Machine-learning estimates, not calculations

We ran estimated r2SCAN+rVV10 on NiAl(110) on a ZnO(10−10) substrate (remark: this method failed a lab check: a work of adhesion's change between two substrates) and found that its work of separation W_sep is 1.68 J m-2. When C15 YNi2(111)/MAX-phase Ti2AlN(0001) is calculated with estimated r2SCAN+rVV10, the work of separation W_sep is 3.57 J m-2. When orthorhombic CoB(001)/α-Pt2Si(101) is calculated with estimated r2SCAN+rVV10, the work of separation W_sep is 3.28 J m-2. When hexagonal NiSb(10-10)/MoSi2-type TaNi2(001) is calculated with estimated r2SCAN+rVV10, the work of separation W_sep is 2.81 J m-2.